Learned estimates of DFT results for known or invented materials

Calculations on the (211) surface of YMg4Zn [Pmma] with ML-r2SCAN yield a work function φ of 3.6 eV.

With ML-PBEsol, we obtain for the (105) surface of VWCr [I4mm] a work function φ of 4.6 eV.

With ML-r2SCAN, we obtain for the (012) facet of Rh1 Sr1 Zn4 [Pmma, no. 51] a work function φ of 3.4 eV.

Calculations on the (111) facet of Hf2 Rh1 S2 [I4/mmm, no. 139] with ML-r²SCAN+rVV10 yield a work function φ of 4.0 eV.